Machine-learned estimates follow: all values approximate what the named method would give, and none is a calculation or measurement. Some random noise has been added.

Note that the ML-predicted r²SCAN+rVV10 relaxed separation energy per unit area for the TiN(001)/YTaO4(010) (M′-fergusonite type) interface with 2.5 atoms of N per square nanometre (remark: this method failed a lab check: a work of adhesion's change between two substrates) is about 1.0 J/m2.
For the relaxed film-substrate work of separation for the Pt(001)/La2SiO5(100) (X1 oxyorthosilicate type) interface with a sheet density of 9.5e14 Cl atoms per cm² (remark: not checked against measurements), the ML-predicted r²SCAN value is 0.46 J/m2.
Checked the ML-predicted r²SCAN interfacial work of separation for TiN(001) bonded to Hf-terminated HfB2(0001) (aluminium diboride type) with 7.8e14 S atoms per square centimetre in between (remark: not checked against measurements) and got 0.6 J/m2.
The entry for the K(110)/LaB6(111) (calcium hexaboride type) boundary decorated with H at a dose of 9.4e14 cm^-2 (remark: not checked against measurements) records the ML-predicted r²SCAN relaxed film-substrate work of separation as about 1.0 J/m2.
